Formula  Space group  Method  Estimated E_onset − E_g [eV]
Li2AgP2O7  C2/c  ML-r2SCAN shifted to the HSE06 gap  0.023
trigonal HfAg₄P₄PbO₁₂  No. 145  ML-r2SCAN shifted to the HSE06 gap  0.335
monoclinic Zr₂Ti₂O₇  No. 12  ML-r2SCAN shifted to the HSE06 gap  0.113
Cu3BeO4  Immm  ML-r2SCAN shifted to the HSE06 gap  0.179
tetragonal AgAuInAlTe₄  No. 82  ML-r2SCAN+rVV10 shifted to the HSE06 gap  0.066
cubic CsBaZnBi  No. 216  ML-r2SCAN shifted to the HSE06 gap + spin-orbit coupling  0.194
monoclinic Cs₂Ba₃F₈  No. 12  ML-r2SCAN+U shifted to the HSE06 gap  0.267
monoclinic Rb₂(SH)Br  No. 11  ML-r2SCAN+rVV10 shifted to the HSE06 gap  0.114
trigonal K₃Pu₂Sc₄In₃S₁₂  No. 149  ML-r2SCAN+rVV10 shifted to the HSE06 gap  0.260
triclinic C₁₁H₉F₂N₃Zr  No. 2  ML-r2SCAN+rVV10 shifted to the HSE06 gap  0.062
orthorhombic Mg₁₄NiVO₁₆  No. 47  ML-r2SCAN+U shifted to the HSE06 gap  0.304
tetragonal Ca₄GeAs₄  No. 137  ML-r2SCAN+rVV10 shifted to the HSE06 gap  0.787
monoclinic Lu₂B₄O₉  No. 7  ML-r2SCAN shifted to the HSE06 gap  0.227
orthorhombic Mg₁₄VFe₁₁CoO₃₂  No. 47  ML-r2SCAN+U shifted to the HSE06 gap  0.417
HgCd7Se8  F-43m  ML-r2SCAN+rVV10 shifted to the HSE06 gap  0.011
Rb2MgHgP2  P-4m2  ML-r2SCAN+rVV10 shifted to the HSE06 gap  0.084